Q: What does ML-r²SCAN+rVV10 give for the (001) surface of OBr in C2/c, No. 15?
A: The surface energy is 0.2 J/m².

Q: What does ML-RPBE give for the (112) surface of AuGa in Pnma, No. 62?
A: The surface energy is 0.5 J/m².